Surrogate-model predictions

Compound, Space group, Case, Method, Remark, Result
diamond (C), -, single H interstitial and the B_C substitutional defect on neighbouring sites, ML-HSE06, shallow levels aren't counted, ε(0/-1) above the valence band maximum 3.82 eV
InP, -, "diffusing H interstitials [-1], zinc-blende", ML-estimated HSE06, -, migration barrier 1.11 eV
2H-MoS2, P63/mmc, complex of an empty Mo lattice site and Y at a site normally held by Mo at nearest-neighbour separation, estimated HSE06, shallow levels aren't counted, 0/-1 charge-state transition energy above the VBM 0.06 eV
c-BN, -, nearest-neighbor pair of interstitial lithium and an antimony atom occupying a boron site, ML-estimated HSE06, -, binding energy (positive if they attract) (Sb_B(0) + Li_i(-1) → Sb_B–Li_i(-1)) 3.04 eV
ZnS, F-43m, "vacancy-mediated W_Zn (V_Zn partner) carrying total charge -1, zinc-blende", ML-r2SCAN, -, migration enthalpy 1.91 eV
HfO2, Pca21, "Be_Hf–V_Hf complex in charge state -6, polar orthorhombic", estimated HSE06, -, long-range migration barrier 1.87 eV
"SiGe, ordered as zinc blende (the real alloy is random)", -, vacant Si site beside an As atom occupying a Ge site, ML-predicted HSE06, shallow levels aren't counted, "-1/-2 level, VBM-referenced 0.86 eV"
GaP, F-43m, "vacancy-assisted As on P sites (with V_P) carrying total charge -1, zinc-blende", ML-predicted HSE06, -, energy barrier for diffusion (excluding formation) 2.78 eV
AlAs, F-43m, "Co migration by the interstitial mechanism, zinc-blende, charge +1", estimated HSE06, -, migration barrier 0.69 eV
hexagonal La2O3, -, La vacancy and Cl at a site normally held by O side by side, surrogate HSE06, -, binding energy for Cl_O(+1) + v_La(-1) → Cl_O–v_La(0) 1.86 eV
rhombohedral LaAlO3, R-3c, Ti on La's site next to interstitial Mn, surrogate HSE06, -, binding energy (positive if they attract) (Ti_La(-1) + Mn_i(-1) → Ti_La–Mn_i(-2)) 1.18 eV
zinc-blende GaAs, -, Fe substituting for Ga directly beside Cu at a site normally held by Ga, surrogate HSE06, -, binding energy for E_F pinned at the valence band's top 0.19 eV